| compound | symmetry | system | functional | remark | result |
|---|---|---|---|---|---|
| Ca4SiO2 | I4/mmm | - | ML-r2SCAN | - | valence-band hole effective mass 0.3 mₑ |
| Sn4CuFe2 | R-3m | - | ML-r2SCAN | - | bulk modulus K 82 GPa |
| Al2Cu2Ba | Im-3m | (110) surface plane | ML-r2SCAN | - | E_vac − EF 2.9 eV |
| crystalline Nb3TiN4 on amorphous HfO2 with 4.5 O/nm² between them | - | - | ML-r2SCAN | a learned potential made the glass | unrelaxed work of adhesion 4.4 J m-2 |
| Fe2Pd7Pt2 | P-1 | (101) surface | ML-r2SCAN | - | E_surf 1.8 J m-2 |
| monolayer SnS on Mo(110) | - | - | ML-r2SCAN+rVV10 with HSE06 band edges | this method failed a lab check | Ec − EF at the interface 0.9 eV |
| Ta(As) alloy at 850 K | - | - | ML-r2SCAN | - | Gibbs energy of GB segregation -1.4 eV |
| VCs2KS4 | Ama2 | (100) surface plane | ML-r2SCAN | - | valence band maximum below the vacuum level 4.4 eV |